Calculated results with some random noise added

[approximate HSE06] α-quartz SiO2, complex of Sn at a Si site and an O atom at an interstitial site: +1/0 thermodynamic level (from VBM) = 1.76 eV
[approximate HSE06] theta-Al2O3 (C2/m), interstitial H atom and an interstitial H atom on neighbouring sites: transition level above valence band (0/-2) = 5.19 eV